This document contains no calculations or measurements, only machine-learned estimates of what each named method would give. Some random noise has been added.

Question: For a layer of Fe(110) on a substrate of Sn-ended Zr2SnC(0001) (211 MAX structure) with 5.1 atoms of N per square nanometre sandwiched between them (remark: this method has passed no lab check, and failed one on pairs that react), what is the relaxed work of separation (impurity left on the energetically preferred surface) in estimated r2SCAN+rVV10? Answer: 2.55 J/m2.
Entry for a single Mn atom replacing Ge in the first coordination shell of substitutional Al on the Ge site in SiGe: estimated HSE06 binding energy (cost of moving the two defects far apart, all species neutral) = 0.5 eV.
If estimated HSE06 is used for a complex of one vacancy and one Se and one Sb on adjoining lattice sites in Ge (Fd-3m), the resulting total neutral-cluster binding energy is about 3.7 eV.
Estimated HSE06 predicts the neutral complex binding energy for a pair of adjacent defects in crystalline InGaZnO4, with Ga and Zn ordered in rows comprising an interstitial Zn atom and the Ta_Ga substitutional defect to be -0.7 eV.
Based on estimated r2SCAN, the bulk-to-interface transfer energy (dopant energy at the best interface site minus that in the semiconductor) for an interface between ZrSi and Ge(110) containing interstitial Sc (remark: an idealized interface) is estimated at -2.9 eV.
For the S_i defect attached to the vacancy-centred BeV cluster in silicon (remark: all defects neutral), the estimated HSE06 interstitial-to-cluster binding energy is about 5.80 eV.
With exchange and correlation described by estimated r2SCAN, the segregation energy (energy change on moving the dopant from inside the semiconductor to its most stable interface site) for Al on the Si sublattice at the buried interface of Yb-covered Si(111) (remark: an idealized interface) is about -0.69 eV.
Property: dopant segregation energy; system: the Mo_i defect at the interface between Gd (hcp) and SiGe(110) (remark: an idealized interface); estimated r2SCAN value: about -3.1 eV.
Estimated r2SCAN relaxed separation energy per unit area for Nb(110) bonded to orthorhombic perovskite-type LaScO3(010) with an amount of C equivalent to 0.89 ML in between (remark: not checked against measurements): 1.87 J/m².
Density functional theory with estimated HSE06 puts the pair stabilization energy (energy saved by combining two neutral defects into a neutral complex) for SiGe, ordered as zinc blende (the real alloy is random) with a single H atom replacing Si sitting right next to Nb on the Si sublattice at 2.22 eV.
Here the segregation energy per dopant atom for one F atom in an interstitial position where ScCo (relaxed from COD 1523971) meets SiGe(001) (remark: an idealized interface) is given by estimated r2SCAN as about -1.52 eV.
